ML-r2SCAN gives Pt₃AgO (Imm2) an interband ε2 (1 eV) of 35.
ML-r2SCAN predicts that NaAuO2 (I4122) has a distance to the next valence band of 0.16 eV.
ML-r2SCAN predicts that Sc₅Ru₄Au (P4/mmm) has a log moment slope with log volume of 5.1.
ML-r2SCAN gives kesterite Ag₂CdSnS₄ a largest thickness coupling k2 of 2.3 %.
ML-r2SCAN and HSE06 predicts that Sm₃CdAlS₇ (P6₃) has a size of hydrostatic d of 9.1 pC/N.
ML-r2SCAN gives V_Ta⁰ in Ta₂P (I4/mcm) (Ta-rich chemical potentials) a unrelaxed formation energy of 2.0 eV.
ML-r2SCAN gives Ca2Pd4GaSi3 (P-4m2) a cohesive energy of 4.5 eV/atom.
ML-r2SCAN+rVV10 gives Nb5Cu5S6O9 (R-3c) a volume of 15 Å³/atom.
ML-r2SCAN predicts that a La₅AgO₆(100) slab (C2/m) has a tensile surface stress averaged over directions of 0.7 N/m.
ML-r2SCAN+rVV10 predicts that TiSe₂(0001) grown on Y₂GeO₅(201̄) has an interface dipole of 0.2 eV.
ML-r2SCAN+rVV10 predicts that MgAl₂Te₄ (I4̄) has a highest phonon frequency of 351 cm-1.
ML-r2SCAN shifted to the HSE06 gap predicts that RbMgHF₂ (P4/mmm) has a Abbe number of 62.
ML-r2SCAN predicts that YVO₃ (Pnma) has a Poisson ratio of 0.30.
ML-r2SCAN predicts that Sc₃Ti₂Ga (P4/mmm) has a mean sound speed of 3.6 km/s.
ML-r2SCAN predicts that YBi₂AlO₆ (R3) has a largest longitudinal d of 93 pC/N.
ML-r2SCAN predicts that LaP3O9 (Cc) has a largest longitudinal g of 64 mV m/N.
ML-r2SCAN predicts that Ni₄Pt₃Cu (P4/mmm) has a lead of parallel spins over the best other order of 13 meV per magnetic atom.
ML-HSE06 predicts that Sr₂YMnO₅ (Cmcm) has a birefringence of 0.10.
ML-r2SCAN gives Ba₄V₂O₉ (P3̄c1) a hole polaron mass of 11 m_e.
ML-r2SCAN gives La₂RhFe₃Ga₄ (P4̄m2) a cohesive energy of 4.3 eV/atom.
ML-r2SCAN gives LaY₄Sc₂ (P1) a permittivity at 633 nm (ε2) of 19.
ML-r2SCAN gives Nb2Ni2Si3 (Cmcm) a resistivity times mean free path along best axis of 21 ×10⁻¹⁶ Ω m².
ML-r2SCAN gives Zn₂Tb₂Ni₁₅ (Pnma) a states at Fermi level of 0.8 per eV per atom.
ML-r2SCAN predicts that Zr₄Cu₆Ag₂BiSb₃ (Cmmm) has a permittivity at 633 nm (ε1) of 6.
ML-r2SCAN with HSE06 band edges gives NiB on a 4H-SiC(0001) substrate (remark: this method failed a lab check) a hole barrier of 1.6 eV.
ML-r2SCAN gives Zr₃RuAl₃Ge₂ (P6̄2m) an estimated band gap with spin-orbit coupling of 0.0 eV.
ML-r2SCAN+rVV10 predicts that K2CuAsTl6 (C2) has a density of 8.0 g/cm³.
ML-r2SCAN and r2SCAN+rVV10 predicts that Y6Zn9Sb3Se12S2Br17 (P63mc) has a highest polar longitudinal frequency of 351 cm-1.
ML-r2SCAN predicts that Y₂PaCo₂ (C2/c) has a reflectance (450 nm) of 55 %.
ML-r2SCAN gives Cu₂Si₁₄B₁₄MoW (P1̄) a reflectance (650 nm) of 43 %.
ML-r2SCAN predicts that SmLu3S6 (P21/m) has an ionic permittivity of 9.
ML-r2SCAN gives Mg2Au (P6/mmm) a states at the Fermi level of 0.31 per eV per atom.